Q: What does ML-r²SCAN+rVV10 with HSE06 band edges give for single-layer arsenene on an Ir(100) electrode (remark: this method failed a lab check)?
A: The n-type Schottky barrier height is 1.0 eV.

Task: estimate the ML-r²SCAN+rVV10 result for the (10-1) surface of PrBi3Se6 (P21/m).
Answer: surface energy 0.4 J m⁻²

Q: What does ML-r²SCAN+rVV10 give for rhombohedral Sr2NI(0001) deposited on cubic SrTe(100) (remark: this method failed a lab check)?
A: The ideal work of separation (W_sep) is 0.2 J m⁻².

Task: estimate the ML model of a dielectric-dependent hybrid+SOC result for a PbZr0.75Ti0.25O3/AgTaO3 heterostructure, coherently strained to (001)-oriented KTaO3 (remark: this method failed a lab check).
Answer: valence band lineup (first layer measured from the second layer) 0.4 eV

Task: estimate the ML-r2SCAN meta-GGA result for CaCu2Mg (Pnma, no. 62).
Answer: formation energy -0.1 eV atom⁻¹

Task: estimate the ML-r2SCAN meta-GGA result for B4InSr2Zn3 (P-4m2, no. 115).
Answer: bare plasma frequency ω_pl 4.4 eV

Task: estimate the ML-r2SCAN meta-GGA result for a film of crystalline Ti3WN4 on amorphous HfSiO4, with 2 interfacial O atoms per nm² (remark: a learned potential made the glass; this method failed a lab check).
Answer: effective work function of the metal on the dielectric 4.6 eV

Task: estimate the ML-r2SCAN meta-GGA result for BRu3U (Pm-3m, no. 221).
Answer: predicted VBM–CBM gap 0.0 eV